ML estimates for known or invented materials:

formula & space group & system & functional & remark & result \\
\hline
Ni3Pt2Au & No. 123 & (001) face & an ML model of the study of adsorption in HSE06+D4 (starting from r2SCAN's structures) & - & ΔE_O* (HSE06+D4) 2.35 eV \\
CaLaRh2Al & No. 44 & (010) face & ML-DFT (r2SCAN) & - & electron work function 2.67 eV \\
NbMoNi4 & R-3m & - & ML-DFT (r2SCAN) & - & plasma frequency 3.20 eV \\
Sm0.8Zn0.2O1.4/InP interface & - & - & ML-r2SCAN with hybrid band edges & a learned potential made the glass; this method failed a lab check; 4f levels left out & CBO (Sm0.8Zn0.2O1.4 − InP) 1.94 eV \\
KNd2Mn2AgSe6 & No. 115 & - & ML-r2SCAN+rVV10 & - & formation energy from the elements -1.46 eV atom⁻¹ \\
junction between BaSnO3 and BaxPb1−xTiO3 (x = 0.5) on SrSnO3(001) & - & - & an ML model of a dielectric-dependent hybrid + SOC & this method failed a lab check & VBO (BaSnO3 − Ba0.5Pb0.5TiO3) -1.36 eV \\
P-62m Yb3Si5 (10-10)/P2/c LuTaO4 (010) & - & - & ML-r2SCAN+rVV10 with HSE06 band edges & this method failed a lab check & Schottky barrier to the conduction band 0.75 eV \\
crystalline W3Ru/HfSiO4 & - & - & ML-DFT (r2SCAN) & a learned potential made the glass & work per unit area to separate the interface without relaxation 1.83 J m⁻² \\